{"formula": "K2RaNb2O7", "sg": "I4/mmm", "xc": "ML-HSE06 hybrid DFT", "estimated direct band gap [eV]": 3.4}
{"formula": "Ti3CoIn intermetallic", "sg": "No. 59", "xc": "ML-r2SCAN meta-GGA", "imaginary part of the dielectric function at 633 nm": 24}
{"formula": "Ba3PuO6", "sg": "P21/c", "xc": "ML-r2SCAN shifted to the HSE06 gap", "n_∞": 2.0}
{"formula": "Pt2NiIn intermetallic", "sg": "No. 139", "xc": "ML-r2SCAN meta-GGA", "ε″ (interband, 0.5 eV)": 42}
{"formula": "Hf2NiIr3 intermetallic", "sg": "No. 166", "xc": "ML-r2SCAN meta-GGA", "ε″ (interband, 5 eV)": 9}
{"formula": "YMn2Si2P", "sg": "No. 1", "xc": "ML-r2SCAN meta-GGA", "ratio of bulk to shear moduli (K/G)": 1.3}
{"formula": "ZrO(OH)", "sg": "No. 62", "case": "300 K", "xc": "ML-r2SCAN+U", "percentage of lattice thermal conductivity from wave-like tunnelling": 4}
{"formula": "Ag2Bi2SSe3", "sg": "No. 5", "case": "vacant Ag site (Va_Ag)", "xc": "ML-DD-RSH-CAM", "remark": "further charges may be stable", "(0/-) CTL below the CBM [eV]": 1.0}